# Properties predicted by machine learning for known or invented materials (not simulated directly)

Crystal  Space group  Method  Average speed of sound [km s⁻¹]
Zr5MnGa4  No. 123  ML-r2SCAN  2.7
BaW(SeO4)2  C2/m  ML-r2SCAN  2.2
Sr4Ca4Ir3Ru3C10  No. 123  ML-r2SCAN  2.8
LaZnSi3  I4mm  ML-r2SCAN  3.0
WRh3  P-6m2  ML-r2SCAN  3.3
Ca12Zr3Ti9Ge8Pd4  P-62m  ML-r2SCAN  3.3
LuFeCo2F12  No. 2  ML-r2SCAN+U  2.9
Zr3O5  No. 123  ML-r2SCAN  3.9
Ba3AuMn3  Imm2  ML-r2SCAN  1.6
Cu14AgMn  No. 123  ML-r2SCAN  2.6
Pr3Mg2In4Co9  P2/m  ML-r2SCAN  2.6
Ti12Ga7B16Au  No. 160  ML-r2SCAN  5.2
La2Rh2Zn15  No. 166  ML-r2SCAN  2.7
BaCa2CoO5  No. 140  ML-r2SCAN+U  3.8
Ra6Bi2O11  No. 82  ML-r2SCAN  2.0
Sr3O2F2  No. 166  ML-r2SCAN  3.2
SbSnO3  P21/m  ML-r2SCAN+rVV10  2.4
C26H46O2  No. 2  ML-r2SCAN+rVV10  2.6
Sr5Ga2Sn  No. 204  ML-r2SCAN  2.2
Na2HgO2  No. 139  ML-r2SCAN  2.2
PdTe4  No. 53  ML-r2SCAN+rVV10  1.4
Sn8C2N  No. 6  ML-r2SCAN  2.2
Mg4Sn3GeIr4Rh4  No. 166  ML-r2SCAN  2.9
C4H6NiO6  No. 14  ML-r2SCAN+rVV10  2.9